Approximate values: calculated results with some random noise added.

The predicted segregation energy (from the interior of Ge) for Bi substituting for Ge or Si at the interface of Ge grown on Si₀.₂₅Ge₀.₇₅(001) (impurity sheet density 0.79×10¹⁴ cm⁻²) (remark: the alloy is an ordered stand-in), using approximate DFT-r2SCAN, is 0.05 eV.
Entry for Si in place of Al or Ga at the interface of Al0.25Ga0.75N on GaN(0001) (2.85×10¹⁴ per cm²): approximate DFT-HSE06 segregation energy (from the interior of Al0.25Ga0.75N) = about 0.05 eV.
Using approximate DFT-HSE06, we find that the segregation energy (from the interior of Si0.75Ge0.25) for Se in place of Ge or Si at the interface of Si on Si0.75Ge0.25(001) (1.66×10¹⁴ per cm²) (remark: the alloy is an ordered stand-in) is 0.0 eV.
Here the segregation energy (from the interior of In0.5Ga0.5As) for the Te-on-As substitutional defect at the interface of In₀.₅Al₀.₅As on (001)-oriented In₀.₅Ga₀.₅As (impurity sheet density 1.44×10¹⁴ cm⁻²) is given by approximate DFT-r2SCAN as about 0.1 eV.
The value we adopt for the approximate DFT-r2SCAN segregation energy (from the interior of Si) of Li as an interstitial at the interface of Si0.75Ge0.25 on Si(110) (0.6×10¹⁴ per cm²) (remark: the alloy is an ordered stand-in) is about 0.0 eV.
The table lists the approximate DFT-r2SCAN segregation energy (from the interior of InP) for substitutional Ga on the Al or In site at the In₀.₅Al₀.₅As/InP(001) heterointerface (impurity sheet density 0.72×10¹⁴ cm⁻²) as about -0.07 eV.
The table lists the approximate DFT-HSE06 segregation energy (from the interior of Ge) for Se in place of Ge or Si at the interface of Ge on Si(110) (1.59×10¹⁴ per cm²) as about 0.0 eV.
In approximate DFT-r2SCAN, the segregation energy (from the interior of Si) associated with the Si-on-Si₀.₇₅Ge₀.₂₅(001) heterojunction with Sn incorporated on an interfacial Ge or Si lattice site (impurity sheet density 0.41×10¹⁴ cm⁻²) (remark: the alloy is an ordered stand-in) is about 0.0 eV.
Turning to the Si₀.₅Ge₀.₅/Si(111) heterostructure with an interfacial Ge or Si atom replaced by B (impurity sheet density 1.95×10¹⁴ cm⁻²) (remark: the alloy is an ordered stand-in), the approximate DFT-r2SCAN segregation energy (from the interior of Si) amounts to about -0.2 eV.
Method: approximate DFT-r2SCAN; property: segregation energy (from the interior of Al0.5Ga0.5As); structure: Fe in place of Al or Ga at the interface of Al0.5Ga0.5As on GaAs(001) (1.56×10¹⁴ per cm²); value: about -0.02 eV.
